Estimated by a model fitted to DFT

1. orthorhombic Pd$_2$B (010) on top of tetragonal Ni$_2$B (101): estimated r2SCAN+rVV10 ideal work of separation 3.75 J/m²
2. CuZn(110) on TiSi2(111) (C49 structure): estimated r2SCAN+rVV10 (remark: this method has passed no lab check, and failed one on pairs that react) ideal work of separation 2.31 J/m²
3. cubic ZrMo$_2$ (110) on top of NaTl-type LiGa (110): estimated r2SCAN+rVV10 ideal work of separation 2.99 J/m²
4. cubic AuZn (110) on top of C15 NdMg$_2$ (110): estimated r2SCAN+rVV10 ideal work of separation 2.39 J/m²
5. rhombohedral Ni$_3$S$_2$ (10$\bar{1}$1) on top of orthorhombic YSi (010): estimated r2SCAN+rVV10 ideal work of separation 2.11 J/m²
6. cubic CoSi$_2$ (110) on top of rhombohedral NaTmS$_2$ (10$\bar{1}$4): estimated r2SCAN+rVV10 (remark: this method failed a lab check: work of separation) ideal work of separation 1.09 J/m²
7. trigonal Mg$_4$Ta$_2$O$_9$ (0001) on top of hexagonal AlN (10$\bar{1}$0): estimated r2SCAN+rVV10 ideal work of separation 1.95 J/m²
8. cubic GaAs (110) on top of SiO$_2$ (100) [P4$_1$2$_1$2]: estimated r2SCAN+rVV10 ideal work of separation 1.43 J/m²
9. AlB2-type YSi$_2$ (10$\bar{1}$1) on top of tetragonal LaOF (101): estimated r2SCAN+rVV10 (remark: this method failed a lab check: work of separation) ideal work of separation 0.79 J/m²
10. Cmcm ZrSi2(010) on I-43m Li3NbO4(100): estimated r2SCAN+rVV10 (remark: this method failed a lab check: work of separation) ideal work of separation 1.41 J/m²
11. Pm-3m LaCd(100) on R-3m RbTmS2(10-11): estimated r2SCAN+rVV10 (remark: this method failed a lab check: work of separation) ideal work of separation 1.29 J/m²
12. P-62m Pt2Ge(10-10) on P-62m Pd2Ge(10-10): estimated r2SCAN+rVV10 ideal work of separation 3.7 J/m²